Calculated results with some random noise added

compound, system, theory, charge-conserving binding energy for Zr_Hf(0) + O_i(+2) → Zr_Hf–O_i(+2) [eV]
monoclinic HfO2, 1NN complex of an interstitial O atom with Zr occupying one Hf site, approximate HSE06, 0.18